Machine-learning estimates, not calculations

Q: What does ML-HSE06 give for Ti on Hf's site next to interstitial vanadium (V, which isn't a vacancy) in monoclinic HfO2 (P21/c)?
A: The pairing energy for ($\mathrm{Ti_{Hf}}$–$\mathrm{vanadium_{i}}$)[3+] formed from $\mathrm{Ti_{Hf}}$[0] + $\mathrm{vanadium_{i}}$[3+] (isolated defects minus complex) is 0.49 eV.

Task: estimate the ML-predicted HSE06 result for a Ni–Si defect pair ($\mathrm{Ni_{i}}$–$\mathrm{Si_{Ga}}$) in wurtzite gallium nitride.
Answer: pairing energy for neutral pair from neutral constituents (isolated defects minus complex) 0.05 eV